Estimated by a model fitted to DFT

ML-r²SCAN+rVV10 predicts that P63/mmc Hf2S(0001) on P-3m1 Mg3Sb2(0001) (remark: this method failed a lab check: work of separation) has a work of separation of 2.2 J/m2.

ML-r²SCAN+rVV10 gives ReB$_2$(10$\bar{1}$0) covered by Cu(111) (remark: this method has passed no lab check, and failed one on pairs that react) a work of separation of 3.94 J/m2.